According to ML-r²SCAN+rVV10, amorphous Hf72Ta17Si11 oxide (remark: a learned potential made the glass) has a density of 8.4 g/cm³. At the ML-r²SCAN level, melt-quenched amorphous B$_{13}$Fe$_{86}$Ti$_1$ (remark: a learned potential made the glass) shows a density of 7.4 g/cm³. At the ML-r²SCAN+rVV10 level, glassy GeO$_2$-Al$_2$O$_3$-CaO (19 mol% CaO and 11.7 mol% Al$_2$O$_3$, balance GeO$_2$) (remark: a learned potential made the glass) shows a density of 3.8 g/cm³. According to ML-r²SCAN+rVV10, glassy Al$_{0.96}$Si$_{0.04}$O$_{1.52}$ (remark: a learned potential made the glass) has a density of 3.2 g/cm³. According to ML-r²SCAN+rVV10, glassy P$_{15}$Se$_{85}$ (remark: a learned potential made the glass) has a density of 4.0 g/cm³. At the ML-r²SCAN+rVV10 level, glassy As$_{14}$Ge$_{18}$Sb$_{29}$Se$_{39}$ (remark: a learned potential made the glass) shows a density of 5.1 g/cm³. At the ML-r²SCAN level, melt-quenched amorphous B$_{10}$Fe$_{74}$Si$_{16}$ (remark: a learned potential made the glass) shows a density of 7.0 g/cm³. According to ML-r²SCAN+rVV10, amorphous La48Hf27Si25 oxide (remark: a learned potential made the glass) has a density of 6.2 g/cm³. At the ML-r²SCAN+rVV10 level, glassy GeO$_2$-Ta$_2$O$_5$-HfO$_2$-Nb$_2$O$_5$ (31 mol% HfO$_2$, 16.8 mol% Ta$_2$O$_5$ and 12.3 mol% Nb$_2$O$_5$, balance GeO$_2$) (remark: a learned potential made the glass) shows a density of 6.1 g/cm³. According to ML-r²SCAN, melt-quenched amorphous Fe$_{74}$P$_{15}$Zr$_{11}$ (remark: a learned potential made the glass) has a density of 7.1 g/cm³. At the ML-r²SCAN+rVV10 level, glassy Y$_{0.75}$La$_{0.25}$O$_{1.5}$ (remark: a learned potential made the glass) shows a density of 5.4 g/cm³. At the ML-r²SCAN+rVV10 level, amorphous Si66P34 oxynitride with 71% N (remark: a learned potential made the glass) shows a density of 3.0 g/cm³. According to ML-r²SCAN+rVV10, glassy S$_{43}$Sb$_6$Te$_{51}$ (remark: a learned potential made the glass) has a density of 4.6 g/cm³. At the ML-r²SCAN+rVV10 level, glassy TiO$_x$N$_y$ (N/(N+O) = 0.63) (remark: a learned potential made the glass) shows a density of 4.3 g/cm³. According to ML-r²SCAN+rVV10, glassy Ge$_{18}$Sb$_6$Se$_{53}$Si$_{23}$ (remark: a learned potential made the glass) has a density of 4.0 g/cm³. At the ML-r²SCAN+rVV10 level, glassy In$_2$O$_3$-SnO$_2$-ZnO-HfO$_2$ (30.6 mol% ZnO, 27.4 mol% In$_2$O$_3$ and 10.2 mol% HfO$_2$, balance SnO$_2$) (remark: a learned potential made the glass) shows a density of 6.8 g/cm³.